# Properties predicted by machine learning (not simulated directly)

CaCu2Si4 (Fddd, No. 70), neutral V_Si center, Si-rich / ML-DFT-r2SCAN / formation energy 0.92 eV
ScIn(BO3)2 (R-3), neutral O vacancy, O-rich / ML-DFT-r2SCAN / formation energy 6.12 eV
HfAlB3 (P-3m1), neutral Al vacancy, Al-rich / ML-DFT-r2SCAN / formation energy 0.21 eV
InGaSe (C2/m), neutral Ga vacancy, Ga-rich / ML-DFT-r2SCAN / formation energy 0.92 eV
Ti5RhGa2 (I4/mmm, No. 139), neutral V_Ti center, Ti-rich / ML-DFT-r2SCAN / formation energy 1.29 eV
Cs3LiTe2 (R-3c, No. 167), neutral V_Li center, Li-rich / ML-r²SCAN+rVV10 / formation energy 2.44 eV
Sr3AlP3 (Cmce), neutral Al vacancy, Al-rich / ML-r²SCAN+rVV10 / formation energy 3.99 eV
SrInAgSe3 (P21/m, No. 11), neutral V_Ag center, Ag-rich / ML-r²SCAN+rVV10 / formation energy 0.48 eV
Ag4AuSn (Amm2, No. 38), neutral V_Sn center, Sn-rich / ML-DFT-r2SCAN / formation energy 0.61 eV
Mg2Cr11Ir12Rh12W3 (I4/mmm, No. 139), neutral V_Ir center, Ir-rich / ML-r²SCAN+rVV10 / formation energy 2.23 eV
Y3AsC (Pm-3m, No. 221), neutral V_C center, C-rich / ML-DFT-r2SCAN / formation energy 1.21 eV
Ti3Cu4Ge4 (Immm, No. 71), neutral V_Ti center, Ti-rich / ML-DFT-r2SCAN / formation energy 1.57 eV
Na2Li3P15O40 (I213), neutral Li vacancy, Li-rich / ML-DFT-r2SCAN / formation energy 6.36 eV
CaMg2Fe3As5P (P-1, No. 2), neutral V_Fe center, Fe-rich / ML-r²SCAN+rVV10 / formation energy 1.02 eV
LaNi2Si2 (I4/mmm, No. 139), neutral V_La center, La-rich / ML-DFT-r2SCAN / formation energy 4.77 eV
Zn3LaCd2O6 (C2/m), neutral La vacancy, La-rich / ML-DFT-r2SCAN / formation energy 8.36 eV
Ag4MgGe2S7 (Cc), neutral S vacancy, S-rich / ML-DFT-r2SCAN / formation energy 1.41 eV
Mg20ZnInP6Pd15 (Pm, No. 6), neutral V_Pd center, Pd-rich / ML-DFT-r2SCAN / formation energy 0.64 eV
FeTa3S6 (P6322, No. 182), neutral V_S center, S-rich / ML-DFT-r2SCAN / formation energy 3.74 eV
RbLi5Pt2S7 (P-6m2, No. 187), neutral V_Li center, Li-rich / ML-DFT-r2SCAN / formation energy 2.98 eV
Ca7NiO8 (P4/mmm, No. 123), neutral V_Ni center, Ni-rich / ML-r²SCAN+U / formation energy 3.23 eV
CeZr3NiN4 (I4/mcm, No. 140), neutral V_N center, N-rich / ML-DFT-r2SCAN / formation energy 3.30 eV
Fe2MnAl (Fm-3m, No. 225), neutral V_Fe center, Fe-rich / ML-DFT-r2SCAN / formation energy 1.05 eV
La6Mg23P (Fm-3m), neutral Mg vacancy, Mg-rich / ML-DFT-r2SCAN / formation energy 1.06 eV